A machine-learned model estimated all of the following values to approximate the stated functional; they are not calculations or measurements. Some random noise has been added.

In the case of Ni2Ge on Si(110) with an extra nickel atom between lattice sites at the interface (remark: an idealized interface), the interface segregation energy (referenced to the dopant inside the semiconductor, negative if the best interface site attracts it) from surrogate DFT-r2SCAN is -1.6 eV.
The entry for Mg on Al's site next to interstitial Ag in α-Al2O3 (R-3c) records the surrogate DFT-HSE06 binding energy (positive if they attract) (between neutral defects) as about 7.01 eV.
For the Mn_i defect at the plane of contact between TaB2 and Si(001) (remark: an idealized interface), the surrogate DFT-r2SCAN segregation energy (energy change on moving the dopant from inside the semiconductor to its most stable interface site) is about -2.82 eV.
Q: What is the surrogate DFT-r2SCAN dopant segregation energy (positive if the dopant prefers the semiconductor interior to every interface site) for boron on the Si sublattice at the plane of contact between PdGa and Si(110) (remark: an idealized interface)? A: about -0.7 eV.
Next is MoTe2 monolayer containing the oxygen adatom and germanium substituting for Te as nearest neighbours, where surrogate DFT-HSE06 puts the pair binding energy (neutral charge states, negative if unbound) at 1.8 eV.
Evaluating the best-site segregation energy for a single hydrogen interstitial located at the Si(111)/Cr (bcc) boundary (remark: an idealized interface) with surrogate DFT-r2SCAN gives about -1.32 eV.
We report the surrogate DFT-r2SCAN relaxed separation work (lower of the values for leaving the impurity on the film or on the substrate) for the interface between Au(111) and TaSi2(10-11) containing 1.4e15 sulfur atoms per square centimetre (remark: not checked against measurements) as about 0.20 J m-2.
The table lists the surrogate DFT-HSE06 binding energy (positive if they attract) (between neutral defects) for Bi at a substitutional site neighboring Pt at a substitutional site in diamond-cubic Ge (Fd-3m) as 0.72 eV.
In the surrogate DFT-r2SCAN description of a single nitrogen interstitial at the Ge(001) face beneath a layer of Lu3Si5 (remark: an idealized interface), the solute segregation energy (energy with the dopant at its preferred interface site less that with it in the semiconductor) is -2.79 eV.
At the surrogate DFT-HSE06 level, the incremental interstitial binding energy for the defect in germanium (Ge) made by adding interstitial sodium to a complex of one vacancy and three N on adjoining lattice sites (remark: all defects neutral) is 3.4 eV.
Based on surrogate DFT-HSE06, the binding energy (energy released when two neutral defects form a neutral pair) for substitutional iron on the Mo site and antimony on the Mo sublattice on neighbouring sites in MoSe2 monolayer is estimated at about 1.2 eV.
The table lists the surrogate DFT-r2SCAN segregation energy (dopant energy at the best interface site minus that inside the semiconductor) for tin substituting for Si at the Si(111) face beneath a layer of Pt2Si (ThH2 type) (remark: an idealized interface) as -0.3 eV.
The predicted dopant segregation energy (positive if the dopant prefers the semiconductor interior to every interface site) for the Pt_i defect at the Si(111) face beneath a layer of Pt2Si (remark: an idealized interface), using surrogate DFT-r2SCAN, is -1.6 eV.
At the surrogate DFT-HSE06 level, the interstitial trapping energy for diamond-cubic Ge (Fd-3m, No. 227) containing interstitial tantalum attached to a dopant-vacancy complex of composition Zn3V (remark: all defects neutral) is about 2.3 eV.
The entry for an indium–hafnium defect pair (In_{Ge}–Hf_{i}) in zinc-blende Si0.5Ge0.5 (F-43m, ordered alloy structure) records the surrogate DFT-HSE06 E_bind (neutral pair from neutral constituents, positive means attraction) as 1.79 eV.
The surrogate r2SCAN+rVV10 functional places the relaxed work of separation (impurity left on the energetically preferred surface) for polar orthorhombic hafnia-structured HfO2(210) coated with Pd(001), with sulfur at a coverage of 0.88 ML at the boundary (remark: this method failed a lab check: a work of adhesion's change between two substrates) at 0.63 J m-2.
Within surrogate DFT-r2SCAN, the solute segregation energy (energy with the dopant at its preferred interface site less that with it in the semiconductor) for substitutional antimony at the interface of NbIr on Si(001) (remark: an idealized interface) comes to about -0.9 eV.
